Task: estimate the ML-r2SCAN result for Zn5AgPd7Au7 in R3m.
Answer: plasma energy 6.07 eV

Q: What does ML-r2SCAN give for Co14Ni2RuTi4 in Pmm2, no. 25?
A: The plasma energy is 2.89 eV.

Task: estimate the ML-r2SCAN result for Au2In3Sr2 in C2/m, no. 12.
Answer: plasma energy 4.39 eV

Task: estimate the ML-r2SCAN+rVV10 result for NbPdS5Ta in Cmcm, no. 63.
Answer: plasma energy 0.70 eV